Properties predicted by machine learning (not calculations):

ML-r2SCAN+rVV10 predicts that the (100) surface of CdC10N2H8I2 (No. 65) has an ionization potential of 5.85 eV.